These calculated values have been blurred a little, so none is exact

Sn on the Si site paired with a Si vacancy with charge 0 in 4H-SiC (unpaired electrons: 2) was studied in approximate r2SCAN, where its diffusion barrier (within the (0 0 1) plane) equals 5.78 eV.
A Cu_i interstitial beside N substituting for O in monoclinic HfO2 was studied in approximate HSE06, where its complex binding energy for total charge +4 equals -1.08 eV.